Estimated by a model fitted to DFT

P63/mmc Ru2B3(10-10) on P63/mmc AgAlO2(10-10) by surrogate r2SCAN+rVV10 (remark: this method failed a lab check: work of separation) => work of interfacial separation 2.59 J/m^2
Nb2GaC (0001) (P63/mmc) covered by CuAu3 (110) (Pm-3m) by surrogate r2SCAN+rVV10 => work of interfacial separation 3.93 J/m^2
P4/mbm V3B2(110) on R-3m Ba3Nb2O8(01-12) by surrogate r2SCAN+rVV10 (remark: this method failed a lab check: work of separation) => work of interfacial separation 1.99 J/m^2
Ca (001) on GeO2 (0001) (quartz structure) by surrogate r2SCAN+rVV10 (remark: this method failed a lab check: a work of adhesion's change between two substrates) => work of separation (WoS) 2.41 J/m^2
CuGaSe2 (103) (I-42d) covered by InF3 (01-12) (R-3c) by surrogate r2SCAN+rVV10 => work of interfacial separation 0.82 J/m^2
Mg (0001) (P63/mmc) covered by Fe (110) (Im-3m) by surrogate r2SCAN+rVV10 => work of interfacial separation 2.59 J/m^2
CsO (011) (Immm) covered by MgCN2 (01-12) (R-3m) by surrogate r2SCAN+rVV10 => work of interfacial separation 0.33 J/m^2
Ta (110) on O-ended PdCoO2 (0001) (delafossite structure) by surrogate r2SCAN+rVV10 (remark: this method has passed no lab check, and failed one on pairs that react) => work of separation (WoS) 5.41 J/m^2
Fm-3m RbCl(100) on Fm-3m RbI(100) by surrogate r2SCAN+rVV10 => work of interfacial separation 0.17 J/m^2
F-43m AlAs(100) on Cmc21 Sr2Nb2O7(010) by surrogate r2SCAN+rVV10 => work of interfacial separation 1.07 J/m^2
CaCd2Sb2 (01-11) (P-3m1) covered by Os (0001) (P63/mmc) by surrogate r2SCAN+rVV10 (remark: this method failed a lab check: work of separation) => work of interfacial separation 2.26 J/m^2
Li (110) on Mg-ended KMgF3 (001) (cubic perovskite structure) by surrogate r2SCAN+rVV10 (remark: this method failed a lab check: a work of adhesion's change between two substrates) => work of separation (WoS) 0.59 J/m^2
Ni (110) (Fm-3m) covered by NbAu2 (10-10) (P6/mmm) by surrogate r2SCAN+rVV10 => work of interfacial separation 4.86 J/m^2
TmIn3 (110) (Pm-3m) covered by NiSi2 (110) (Fm-3m) by surrogate r2SCAN+rVV10 => work of interfacial separation 1.9 J/m^2
SrAgP (10-10) (P63/mmc) covered by MoP (10-11) (P-6m2) by surrogate r2SCAN+rVV10 (remark: this method failed a lab check: work of separation) => work of interfacial separation 1.5 J/m^2
Fd-3m Ti2C(100) on P63/mmc Lu(0001) by surrogate r2SCAN+rVV10 => work of interfacial separation 2.97 J/m^2
B6P (01-12) (R-3m) covered by TaN (100) (Fm-3m) by surrogate r2SCAN+rVV10 (remark: this method failed a lab check: work of separation) => work of interfacial separation 2.93 J/m^2
Na4OI2 (001) (I4/mmm) covered by BiGaO3 (100) (Pcca) by surrogate r2SCAN+rVV10 => work of interfacial separation 0.38 J/m^2
CaMnO3 (010) (Pnma) covered by PaAs2 (001) (P4/nmm) by surrogate r2SCAN+rVV10 (remark: this method failed a lab check: work of separation) => work of interfacial separation 1.9 J/m^2
Sr(001) on TaN(10−11) (ε-TaN structure) by surrogate r2SCAN+rVV10 (remark: this method has passed no lab check, and failed one on pairs that react) => work of separation (WoS) 1.93 J/m^2
Fm-3m La(110) on P63/mmc Mo2GaC(0001) by surrogate r2SCAN+rVV10 => work of interfacial separation 3.34 J/m^2
BiTaO4 (010) (Pnna) covered by NiPS3 (001) (C2/m) by surrogate r2SCAN+rVV10 => work of interfacial separation 0.3 J/m^2
4H SiC (0001)B covered by ZnO (10-10) (P63mc) by surrogate r2SCAN+rVV10 => work of interfacial separation 3.3 J/m^2
K2O (111) (Fm-3m) covered by BaCl2 (001) (Pnma) by surrogate r2SCAN+rVV10 => work of interfacial separation 0.82 J/m^2
NbB2 (10-11) (P6/mmm) covered by Ag (100) (Fm-3m) by surrogate r2SCAN+rVV10 => work of interfacial separation 2.21 J/m^2
P4/mmm NbRu(111) on I4/mcm Zr2Si(101) by surrogate r2SCAN+rVV10 => work of interfacial separation 4.28 J/m^2
MoO2 (10-1) (P21/c) covered by Zr (0001) (P63/mmc) by surrogate r2SCAN+rVV10 => work of interfacial separation 3.81 J/m^2
Fm-3m Au(111) on I4/mcm Nb5Si3(110) by surrogate r2SCAN+rVV10 => work of interfacial separation 3.37 J/m^2
Pm-3m ScRh3(111) on Fddd TiSi2(001) by surrogate r2SCAN+rVV10 => work of interfacial separation 4.85 J/m^2
ZnAs (001) (Pbca) covered by Si2N2O (100) (Cmc21) by surrogate r2SCAN+rVV10 => work of interfacial separation 1.66 J/m^2
La2O3 (0001) (P-3m1) covered by Fe (111) (Im-3m) by surrogate r2SCAN+rVV10 (remark: this method failed a lab check: work of separation) => work of interfacial separation 1.96 J/m^2
Ag (111) on RhSi (110) (FeSi structure) by surrogate r2SCAN+rVV10 (remark: this method has passed no lab check, and failed one on pairs that react) => work of separation (WoS) 2.16 J/m^2